Calculated results with some random noise added

When a nearest-neighbor pair of an O vacancy and a vacancy on the O site in quartz-type GeO2 is calculated with approximate HSE06, the energy released by the reaction v_O(0) + v_O(0) + e⁻ → v_O–v_O(-1) is 0.24 eV.
When an interstitial C atom and Sb substituting for Si side by side in diamond cubic Si is calculated with approximate HSE06, the binding energy (positive if they attract) (between neutral defects) is 0.72 eV.
When nitrogen on the oxygen site beside a F_O substitution in monoclinic HfO2 is calculated with approximate HSE06, the binding energy (positive if they attract) (F_O(+1) + N_O(+2) → F_O–N_O(+3)) is -0.27 eV.
When Zr_Ti bound to a nearest-neighbour Ti vacancy in TiN (Fm-3m) (rock-salt) is calculated with approximate r2SCAN, the kinetic barrier to long-range diffusion (in all three dimensions) is 4.26 eV.